Learned estimates of DFT results for materials that may not exist (not calculations):

Task: estimate the ML-r2SCAN result for Ti5Hf2Bi (I4/mcm).
Answer: plasma energy ħω_p 2.06 eV

Task: estimate the ML-r²SCAN+rVV10 result for LiC(101)/hexagonal GaN(11-20) (remark: this method failed a lab check).
Answer: ideal work of separation 1.15 J/m^2